Neural-network predictions for real and hypothetical materials:

formula  symmetry  method  result
Ga₂Ge₃Sc  C2/m, No. 12  ML-r²SCAN  reflectivity at the dip 56.0 %
Al₃Co₆O₁₆Po₁₈Pt₁₀V  P-1, No. 2  ML-r2SCAN+U shifted to the HSE06 gap  maximum theoretical PV efficiency for a 0.5-micrometer-thick absorber (direct absorption only) 16.1 %
C₃Pd₂V₂  C2/m, No. 12  ML-r²SCAN  CIE L* 77.9
Fe₄Ge₅S₂TeY₂  P4mm, No. 99  ML-r²SCAN  root-mean-square Fermi velocity 2.84 ×10⁵ m/s
Bi₂LaNa₃  P-3m1, No. 164  ML-r²SCAN  maximum phonon gap width Δω_max 8 cm^-1
Al₇Ga₃Ir₃Mg₃Sc₃  F-43m, No. 216  ML-r²SCAN  reflectivity at 650 nm 53.1 %
Ag₅BaZn₇  Imm2, No. 44  ML-r²SCAN  mean atomic volume 18.1 Å3/atom
LiCeOTe  P-4  ML-r2SCAN shifted to the HSE06 gap  Abbe number V_d 20.0